Learned estimates of DFT results for known or invented materials (not first-principles results):

With ML-r²SCAN+rVV10, we obtain for the (001) surface of LaNiF3 (space group Pnma) an IP of 3.99 eV.

Calculations on a (100)-oriented AlCuGeSe$_{4}$ surface (space group #82) with ML-r2SCAN yield an IP of 5.61 eV.